These calculated values have been blurred a little, so none is exact

approximate HSE06 run on monoclinic HfO2 in P21/c, one Nb atom in place of a host Hf atom and the F interstitial on neighbouring sites (remark: Nb_Hf–F_i can rearrange into a lower defect; F_i can rearrange into a lower defect) finished: complex binding energy with E_F at the conduction band's bottom = -0.04 eV
approximate HSE06 run on silicon, 1NN complex of O at an interstitial site with the N-on-Si substitution finished: binding energy (Fermi level at the valence band's top) = 0.77 eV